# Approximate values from a learned model (not calculations)

When Sc2CuSe2O14Te2 [P-1] is calculated with ML-r2SCAN and HSE06, the ε(0) is 9.6.
We ran ML-hybrid DFT (HSE06) on VLi7SeO7 [Cmcm] and found that its ε(0) is 8.8.
We ran ML-DFT (r2SCAN) on Ba2PO4I [P21/c] and found that its ε(0) is 9.2.
We ran ML-r2SCAN and HSE06 on KGdHfO4 [Pbcm] and found that its ε(0) is 16.6.
We ran ML-r2SCAN+U, with HSE06's ε∞ on Al2CuFeO6 [R3] and found that its ε(0) is 16.3.
We ran ML-r2SCAN+U and HSE06 on Na5CrI2Cl6 [P21] and found that its ε(0) is 6.6.
We ran ML-r2SCAN+U, with HSE06's ε∞ on Fe3Cr4K3Ge8O26 [P2/m] and found that its ε(0) is 9.0.
We ran ML-r2SCAN+U and HSE06 on CrAuCuO5 [C2/m] and found that its ε(0) is 9.2.
When Mn2ScYbSr2O12 [P312] is calculated with ML-r2SCAN+U and HSE06, the ε(0) is 16.1.
We ran ML-DFT (r2SCAN) on Mo3Ni3Co2Ba6O22 [P21] and found that its ε(0) is 19.5.
We ran ML-DFT (r2SCAN) on ZnSr2SbP [P21/m] and found that its ε(0) is 16.8.
When CoCs3Br5 [I4/mcm] is calculated with ML-r2SCAN+U+rVV10 and HSE06, the ε(0) is 5.81.
When TaScO4 [Cmmm] is calculated with ML-DFT (r2SCAN), the ε(0) is 50.1.
We ran ML-r2SCAN and r2SCAN+rVV10 on PdCd2Se3 [P2221] and found that its ε(0) is 13.2.
We ran ML-r2SCAN and r2SCAN+rVV10 on K2Ca2SbP [P4mm] and found that its ε(0) is 10.6.
When B10Si2O19 [Pm] is calculated with ML-DFT (r2SCAN), the ε(0) is 4.09.
When Ba8Sc9Sb5Mo3O42 [C2/m] is calculated with ML-r2SCANh, the ε(0) is 25.1.
We ran ML-DFT (r2SCAN) on TcBeBaB12H21 [Cmcm] and found that its ε(0) is 5.53.
When Zn3GeTe2F6 [C2] is calculated with ML-DFT (r2SCAN), the ε(0) is 10.6.
We ran ML-r2SCAN+U and HSE06 on MoO5Te [P21/m] and found that its ε(0) is 18.3.
We ran ML-r2SCAN+rVV10 on AuRb2As2 [P21/c] and found that its ε(0) is 10.2.
When IrSCl [P63mc] is calculated with ML-DFT (r2SCAN), the ε(0) is 8.9.
We ran ML-r2SCAN and r2SCAN+rVV10 on Pt5V6Ti4O30 [I222] and found that its ε(0) is 24.7.
When Al2NpAc3P2N10 [P21] is calculated with ML-DFT (r2SCAN), the ε(0) is 21.8.
We ran ML-r2SCANh on BeGa2O4 [P21/m] and found that its ε(0) is 9.7.
We ran ML-r2SCAN+U and PBEsol+U on CaSr3Co4O12 [P1] and found that its ε(0) is 19.8.
We ran ML-r2SCAN and r2SCAN+rVV10 on BiCl3 [Pnma] and found that its ε(0) is 23.0.
When LiNaS3 [P-1] is calculated with ML-DFT (r2SCAN), the ε(0) is 9.0.
When Hf2Zr3Ge5O20 [P2/c] is calculated with ML-DFT (r2SCAN), the ε(0) is 14.3.
When InPt2Hf2Sb [I-42d] is calculated with ML-DFT (r2SCAN), the ε(0) is 19.8.
When RbC4O4N3H2 [P21/c] is calculated with ML-r2SCANh, the ε(0) is 5.00.
When MoCoTa2CaO9 [P21/m] is calculated with ML-r2SCAN+U and HSE06, the ε(0) is 27.8.